monolayer GaS on Pb(111); ML-r²SCAN+rVV10; unrelaxed work of separation 0.30 J/m²
monolayer ZrNCl on graphite; ML-r²SCAN+rVV10; unrelaxed work of separation 0.29 J/m²